Throughout this document, values are a machine-learned model's estimates of what the named functional would produce, not calculations or measurements. Some random noise has been added.

The incremental binding energy (separate cluster and interstitial minus the combined complex, all neutral) obtained with ML-estimated HSE06 for the complex formed when interstitial Mo joins a single As3V defect in Si is 1.8 eV.
For the nearest-neighbour configuration of Au at an interstitial site and one Zr atom in place of a host Ga atom in β-Ga2O3, ML-estimated HSE06 gives the pair binding energy (energy of the isolated neutral defects minus that of the neutral pair) as 1.9 eV.
In the case of an interface holding 9.3 atoms of N per square nanometre between K(110) and rock salt-type TiC(110) (remark: this method has passed no lab check, and failed one on pairs that react), the separation energy per unit area (after relaxation, impurity kept on the side that minimizes the energy) from ML-estimated r2SCAN+rVV10 is about 1.5 J/m².
The pair binding energy (energy of the isolated neutral defects minus that of the neutral pair) that ML-estimated HSE06 assigns to interstitial W next to interstitial Al in InGaAs2 is 1.24 eV.
Applied to a monovacancy with three Sn substituted in its first shell in Ge with an extra Pd atom between lattice sites attached, ML-estimated HSE06 gives the neutral-interstitial binding energy as 1.77 eV.
The ML-estimated r2SCAN+rVV10 number for the relaxed separation energy per unit area of an interface holding 13.0 atoms of Zr per square nanometre between Pd(111) and PtCoO2(11-20) (delafossite structure) (remark: this method has passed no lab check, and failed one on pairs that react) is 5.0 J/m².
Q: What is the ML-estimated r2SCAN segregation energy (dopant energy at the best interface site minus that inside the semiconductor) for Be at a site normally held by Ge at an interface site in the NbN (rock salt)/Ge(001) stack (remark: an idealized interface)? A: about -0.4 eV.
Method: ML-estimated r2SCAN+rVV10; property: film-substrate work of separation (including relaxation, with the impurity remaining on the surface where it is more stable); structure: the Pd(001)/CaO(001) (rock salt structure) stack with a sheet density of 1.1e15 C atoms per cm² between the layers (remark: this method failed a lab check: a work of adhesion's change between two substrates); value: 0.7 J/m².
The neutral-state binding energy for the nearest-neighbour pair of one Na atom in place of a host Si atom and B occupying one Si site in SiGe, according to ML-estimated HSE06, is about 0.9 eV.
